{"compound": "Ag8Se8O27", "space_group": "R3m", "system": "neutral oxygen vacancy, μ_O at the O-rich limit", "method": "ML-r2SCAN", "formation energy [eV]": 0.27}
{"compound": "Ag5AlSnO2", "space_group": "P-3m1", "system": "neutral oxygen vacancy, μ_O at the O-rich limit", "method": "ML-r2SCAN", "formation energy [eV]": 3.58}